A machine-learned model estimated all of the following values to approximate the stated functional; they are not calculations or measurements. Some random noise has been added.

The short answer is that the estimated HSE06 defect binding energy (pair and separate parts all uncharged, positive means bound) for the In-on-Sn substitution directly beside a single Hf interstitial in SnO2 is about 3.7 eV.
For an overlayer of TiN(001) on Ti-ended aluminium diboride-type TiB2(0001) with 0.09 ML of H at the buried interface (remark: not checked against measurements), estimated r2SCAN gives the work of separation as 2.35 J/m2.
Estimated HSE06 | one P atom in place of a host As atom immediately neighbouring Hf at an interstitial site in zinc-blende BAs | complex binding energy (sum of the two neutral formation energies minus that of the neutral pair) | 0.61 eV
The value we adopt for the estimated HSE06 association energy (energy released on pairing, with all species neutral) of Re at a site normally held by Si adjacent to Pt substituting for Si in silicon is about 1.02 eV.
Estimated HSE06 predicts the defect binding energy (pair and separate parts all uncharged, positive means bound) for the first-neighbour pair formed by substitutional Al on the Zn site and Bi substituting for S in zinc-blende ZnS to be about 2.8 eV.
Checked the estimated r2SCAN+rVV10 relaxed separation work for Nb(110) on Mo2C(111) (ζ-Fe2N structure) with C at 0.38 monolayer coverage between them (remark: this method has passed no lab check, and failed one on pairs that react) and got about 4.5 J/m².
The estimated r2SCAN functional places the interface segregation energy (referenced to the dopant inside the semiconductor, negative if the best interface site attracts it) for interstitial Na at the interface of Ge(111) with an overlayer of WGe2 (remark: an idealized interface) at -0.46 eV.
This section concerns the Ta(110)/Al2O3(11-20) (corundum structure) interface after the addition of 0.60 ML of H (remark: this method failed a lab check: a work of adhesion's change between two substrates), whose interfacial work of separation in estimated r2SCAN+rVV10 is 1.7 J/m².
